Machine-learning estimates for real and hypothetical materials (not first-principles results):

formula & symmetry & functional & Q_LSP (−ε′/ε″) at 633 nm \\
\hline
YHfAg6 & C2/m & ML-r²SCAN & 0.30 \\